Estimates, from a fitted model

For each compound: ML-estimated bandgap [eV]; ML-estimated point of fusion [K]; ML-estimated ε_∞; ML-estimated linear expansion coefficient [10⁻⁶/K]; ML-estimated average atomic volume [Å³/atom]
KMg2Ta3O10: 4.10, 1900, 3.70, 8, 13.1
P2Sr3Bi4O14 (P-1): 3.45, 1400, 3.88, 13, 15.3
Nd2S0.98Se0.02O2: 4.25, 2300, 4.82, 10, 18.3
Ag0.93In1.1Se2.07: 1.22, 1200, 7.5, 5.6, 27
Na2Ni0.3Cd0.7GaF7: 5.90, 1100, 1.92, 20, 12.8
Ba3Fe2Cu2S2O5: 1.07, 1600, 5.9, 12, 16.4
SrGa0.63Cr0.37O2: 2.08, 1800, 3.96, 11, 14.6
CeMg3P3 (#194): 0.91, 1700, 8.9, 11, 22
CaFeTe0.08Se0.92O: 1.76, 1600, 5.2, 11, 19.2
Li3Cd2Dy3Se8: 2.34, 1400, 6.0, 13, 24
Al0.77In0.23N: 4.08, 2300, 4.56, 4.4, 11.4
KSn0.03Ti0.97TaO5: 3.40, 1700, 4.03, 7.7, 14.1
gold triiodide (AuI3): 1.00, 500, 10.7, 35, 38
Dy(NaTe)3: 1.98, 1200, 5.6, 23, 31
Ge0.4Ca0.6Se: 1.76, 1200, 8.0, 14, 26
Rb5Li6(AsO2)11 (C2): 4.14, 800, 3.01, 26, 16.6
HfTl2Te3: 0.42, 1200, 13.0, 17, 32
MnCr4FeO8: 2.43, 2100, 4.93, 5.9, 10.6
La0.94Ce0.06P3O9: 7.85, 1200, 2.62, 9, 13.7
CsLaSnO4: 4.23, 1800, 3.80, 11, 17.1
BaBGeH: 0.89, 1200, 11.3, 14, 18.0
AgGeS4Y: 2.61, 1200, 6.2, 10, 22
DyMg3Ga3S9: 3.25, 1300, 5.1, 9, 21
CoZr2O2(AsO4)2: 3.48, 1600, 3.49, 6.2, 13.1
BaMg0.99Mn0.01BiF: 0.84, 1300, 7.4, 19, 27
LaCAsS2: 2.42, 1200, 6.2, 15, 22
Sm2GeS4: 2.09, 1500, 7.6, 13, 23
MgAg2SiSe4 (#82): 2.48, 1100, 5.8, 6.5, 24
Dy2Se3: 1.82, 1900, 8.0, 12, 25
CoO0.9F0.1: 3.02, 1700, 4.75, 12, 10.0
Rb6W10O33: 3.38, 1300, 4.12, 12, 15.1
Rb4Zn16As9P3: 1.04, 1200, 9.5, 23, 22